# Values estimated by a neural network for known or invented materials

formula & symmetry & case & functional & result \\
\hline
Tl2MgSc2S5 & C2/m, No. 12 & - & ML-r2SCAN+rVV10 & net magnetic moment μ 0.00 μB per atom \\
C12H12BBrN8In & P-1, No. 2 & (010) face, from the bulk band edges & ML-r2SCAN+rVV10 & electron affinity (EA) 2.8 eV \\